Q: What does ML-r2SCAN give for SrY$_{2}$Pt$_{2}$ [I4/mmm]?
A: The shear modulus is 20 GPa.

Q: What does ML-r2SCAN give for Ba2SrLaGe8 [P-3m1]?
A: The shear modulus is 26 GPa.

Q: What does ML-r2SCAN give for LuFeIr$_{5}$ [P4/mmm]?
A: The shear modulus is 116 GPa.

Task: estimate the ML-r2SCAN result for Sr$_{3}$Ni$_{4}$BiP [P4/mmm].
Answer: shear modulus 27 GPa